Estimated by a model fitted to DFT

film of AlSb(110) on Na3PaF8(110); ML-predicted r2SCAN+rVV10; work of separation (WoS): 0.61 J/m^2
film of FeAl3Si2(110) on NbIr(101); ML-predicted r2SCAN+rVV10; work of separation (WoS): 3.93 J/m^2